ML-DFT-r2SCAN gives KNaLiP7 in P212121 (at 300 K) a C_V/V of 1.52 MJ/(m³ K).

ML-DFT-r2SCAN gives Pt₄ZrHf₂Sb₄ in I4̄2m, No. 121 (at 300 kelvin) a C_V/V of 1.74 MJ/(m³ K).

ML-r²SCAN+rVV10 gives BaSbAu₄SO in Cc, No. 9 (at 300 kelvin) a C_V/V of 1.72 MJ/(m³ K).

ML-DFT-r2SCAN predicts that Ca2P6O17 in P21 (at 300 K) has a C_V/V of 1.89 MJ/(m³ K).